Task: estimate the ML-DFT (r2SCAN) result for La2Ir4AuGe3 (P-4m2).
Answer: R(650 nm) 53.1 %

Task: estimate the ML-DFT (r2SCAN) result for NbOsSi (#62).
Answer: R(650 nm) 54.6 %

Q: What does ML-DFT (r2SCAN) give for Gd4IrRh (#97)?
A: The R(650 nm) is 51.2 %.

Q: What does ML-DFT (r2SCAN) give for SrMnAl4 (#51)?
A: The R(650 nm) is 54.6 %.

Task: estimate the ML-DFT (r2SCAN) result for Zr5InSb3 (#193).
Answer: R(650 nm) 55.4 %

Task: estimate the ML-r2SCAN+rVV10 result for Pd2P3S (#4).
Answer: R(650 nm) 44.7 %

Task: estimate the ML-DFT (r2SCAN) result for Si5Te6 (C2/m).
Answer: R(650 nm) 59.1 %

Task: estimate the ML-DFT (r2SCAN) result for Sr3Mg9In2Hg4 (P6/mmm).
Answer: R(650 nm) 70.5 %

Q: What does ML-DFT (r2SCAN) give for V3Rh5 (#55)?
A: The R(650 nm) is 65.0 %.

Task: estimate the ML-DFT (r2SCAN) result for La4Cu3Ag (P4/mmm).
Answer: R(650 nm) 50.3 %

Task: estimate the ML-DFT (r2SCAN) result for La3Rh2Ga2Si4 (#71).
Answer: R(650 nm) 49.2 %

Q: What does ML-DFT (r2SCAN) give for Sr2Ge5Y4 (Fmmm)?
A: The R(650 nm) is 44.9 %.

Q: What does ML-DFT (r2SCAN) give for NdPtGe2 (#63)?
A: The R(650 nm) is 51.1 %.

Q: What does ML-DFT (r2SCAN) give for Nb3Al4Si2Pt3Au3 (#164)?
A: The R(650 nm) is 52.0 %.

Q: What does ML-DFT (r2SCAN) give for Sr2AlAu3In4 (P-4m2)?
A: The R(650 nm) is 62.6 %.

Task: estimate the ML-DFT (r2SCAN) result for BaMg4Cd2 (#136).
Answer: R(650 nm) 73.5 %

Q: What does ML-DFT (r2SCAN) give for CHf4ZnGa2 (#123)?
A: The R(650 nm) is 51.1 %.

Q: What does ML-DFT (r2SCAN) give for Tb2LaZn4Sn3 (#115)?
A: The R(650 nm) is 54.3 %.

Task: estimate the ML-DFT (r2SCAN) result for Co3Pt (#59).
Answer: R(650 nm) 68.8 %

Task: estimate the ML-DFT (r2SCAN) result for Ca6Hf3Sc3Bi6Sb2 (#139).
Answer: R(650 nm) 34.4 %

Task: estimate the ML-DFT (r2SCAN) result for Sc2Mn3B2Pd3 (#71).
Answer: R(650 nm) 53.0 %

Q: What does ML-DFT (r2SCAN) give for MnFe6Pt (#123)?
A: The R(650 nm) is 61.0 %.

Task: estimate the ML-DFT (r2SCAN) result for Ni3Ge2 (#63).
Answer: R(650 nm) 57.3 %

Task: estimate the ML-r2SCAN+rVV10 result for SrSnBi9SbAu5 (I-4m2).
Answer: R(650 nm) 66.6 %